Machine-learning estimates, not calculations

{"formula": "ThNi2(10-10) (P6/mmm) on NbRh3(111) (Pm-3m)", "xc": "ML-estimated r2SCAN+rVV10", "ideal work of separation (W_sep) [J/m^2]": 4.13}
{"formula": "CsO(010) (Immm) on Cu2GeS3(010) (Cc)", "xc": "ML-estimated r2SCAN+rVV10", "ideal work of separation (W_sep) [J/m^2]": 0.56}